Calculated results with some random noise added

Within approximate HSE06 hybrid DFT, the P-Mg pair (P$_\text{C}$–Mg$_\text{C}$) in carbon (Fd$\bar{3}$m) is found to have a binding energy (positive if they attract) (Fermi level at the valence band's top) of 0.25 eV. The Ti-Ga pair (Ti$_\text{In}$–Ga$_\text{In}$) in bixbyite diindium trioxide (Ia$\bar{3}$) was studied in approximate HSE06 hybrid DFT, where its transition level above valence band (+2/+1) equals 0.12 eV. Within approximate HSE06 hybrid DFT, the Si-Be pair (Si$_\text{B}$–Be$_\text{B}$) in hexagonal boron nitride (remark: Be_B–Si_B(-2) may not be converged) is found to have a binding energy (positive if they attract) (Be_B(-1) + Si_B(-1) → Be_B–Si_B(-2)) of 0.16 eV. Within approximate HSE06 hybrid DFT, the H-vacancy pair (H$_\text{i}$–V$_\text{O}$) in beta-gallium sesquioxide (C2/m) (remark: the atom fills the vacancy; at or just beyond a band edge in HSE06) is found to have a transition level above valence band (+1/-1) of 4.41 eV. The S-C pair (S$_\text{N}$–C$_\text{N}$) in wurtzite gallium mononitride (P6$_3$mc) was studied in approximate HSE06 hybrid DFT, where its binding energy (positive if they attract) (C_N(-1) + S_N(+1) → C_N–S_N(0)) equals 0.11 eV. Within approximate HSE06 hybrid DFT, In$_\text{i}$ migration in zinc-blende cadmium(II) telluride (F$\bar{4}$3m) (q = +1) is found to have a migration barrier (in all three dimensions) of 0.85 eV. Within approximate HSE06 hybrid DFT, the Si-B pair (Si$_\text{As}$–B$_\text{Ga}$) in zinc-blende gallium monoarsenide (F$\bar{4}$3m) (remark: B_Ga–Si_As(-1) can rearrange into a lower defect) is found to have a binding energy (positive if they attract) (between neutral defects) of 0.29 eV. O$_\text{i}$ migration in bulk 2H-moly disulfide (P6$_3$/mmc) (q = 0) was studied in approximate r2SCAN meta-GGA, where its migration barrier (within the (0 0 1) plane) equals 1.93 eV. The Ti-Li pair (Ti$_\text{Al}$–Li$_\text{Al}$) in 2H-aluminium nitride was studied in approximate HSE06 hybrid DFT, where its binding energy (positive if they attract) (Li_Al(-2) + Ti_Al(0) → Li_Al–Ti_Al(-2)) equals 0.13 eV. Within approximate HSE06 hybrid DFT, the Y-Al pair (Y$_\text{Zr}$–Al$_\text{Si}$) in zircon-type ZrSiO$_4$ is found to have a binding energy (positive if they attract) (between neutral defects) of 0.27 eV. Within approximate HSE06 hybrid DFT, the Li-Ga pair (Li$_\text{i}$–Ga$_\text{Si}$) in α-quartz silicon(IV) oxide (P3$_2$21) (remark: Ga_Si–Li_i can rearrange into a lower defect) is found to have a binding energy (positive if they attract) (Ga_Si(0) + Li_i(+1) → Ga_Si–Li_i(+1)) of 0.02 eV. Within approximate r2SCAN meta-GGA, diffusion of Ru-site Zn via Ru vacancies in hcp elemental ruthenium (P6$_3$/mmc) is found to have a migration barrier (in all three dimensions) of 2.27 eV. Within approximate HSE06 hybrid DFT, the Sn-Au pair (Sn$_\text{Si}$–Au$_\text{Si}$) in diamond cubic elemental silicon (Fd$\bar{3}$m) is found to have a binding energy (positive if they attract) (Au_Si(+1) + Sn_Si(0) → Au_Si–Sn_Si(+1)) of 0.18 eV. Within approximate HSE06 hybrid DFT, Sr on Hf's site next to Y on Hf's site in HfO2 (Pca21) (remark: the host may rearrange around Sr_Hf–Y_Hf(+1)) is found to have a transition level above valence band (+1/0) of 0.8 eV. The O-N pair (O$_\text{Se}$–N$_\text{Se}$) in 2H-tungsten(IV) selenide (P6$_3$/mmc) was studied in approximate HSE06 hybrid DFT, where its binding energy (positive if they attract) (N_Se(0) + O_Se(0) → N_Se–O_Se(0)) equals 0.52 eV. Within approximate HSE06 hybrid DFT, the H-H pair (H$_\text{i}$–H$_\text{i}$) in antiferrodistortive strontium titanium trioxide (remark: sensitive to the host's soft mode; the perfect host can distort, which the reference lacks) is found to have a binding energy (positive if they attract) (between neutral defects) of 0.12 eV. Within approximate HSE06 hybrid DFT, the vacancy-Te pair (V$_\text{Al}$–Te$_\text{As}$) in zinc-blende aluminium arsenide (F$\bar{4}$3m) is found to have a transition level above valence band (0/-1) of 0.62 eV. Diffusion of Zn-site Na via Zn vacancies in zinc-blende ZnS (F$\bar{4}$3m) (q = -3) was studied in approximate HSE06 hybrid DFT (remark: The guest and the vacancy have formal charges of one sign, so they may repel, and be kept together only by the definition; In r2SCAN a form with the empty site further from the guest, or the host further rearranged, lies up to 0.3 eV below the lowest compact form; The r2SCAN search in 216 sites also met a path whose top is at only about 0.9 eV), where its migration barrier (in all three dimensions) equals 1.25 eV. Within approximate HSE06 hybrid DFT, Ge on Zr's site next to N on O's site in monoclinic ZrO2 (P21/c) is found to have a transition level above valence band (+4/+3) of 1.01 eV. Within approximate HSE06 hybrid DFT, the vacancy-Zr pair (V$_\text{Y}$–Zr$_\text{Y}$) in C-type yttrium sesquioxide (remark: the host may rearrange around Zr_Y–v_Y(+2); the host may rearrange around Zr_Y–v_Y(+1)) is found to have a transition level above valence band (+2/+1) of 0.72 eV. The vacancy-Si pair (V$_\text{In}$–Si$_\text{In}$) in CuAu-type In$_{0.5}$Ga$_{0.5}$As (chemically ordered alloy) was studied in approximate HSE06 hybrid DFT (remark: v_In can rearrange into a lower defect), where its binding energy (positive if they attract) (between neutral defects) equals 0.85 eV. Within approximate HSE06 hybrid DFT, P on Si's site next to vanadium (V, which isn't a vacancy) on Si's site in 4H-SiC (P63mc) is found to have a transition level above valence band (+2/+1) of 0.65 eV. The vacancy-Si pair (V$_\text{Ga}$–Si$_\text{Sb}$) in zinc-blende gallium(III) antimonide (F$\bar{4}$3m) was studied in approximate HSE06 hybrid DFT (remark: Si_Sb–v_Ga can rearrange into a lower defect), where its transition level above valence band (-2/-3) equals 0.82 eV. Within approximate HSE06 hybrid DFT, interstitial H in cubic BAs (F-43m) is found to have a transition level below conduction band (0/-1) of 0.62 eV.